Values estimated by a neural network (not simulated directly).

Formula & Space group & Theory & Predicted band gap [eV] \\
\hline
SrZnGa4 & Cmcm & ML-DFT-r2SCAN & 0.00 \\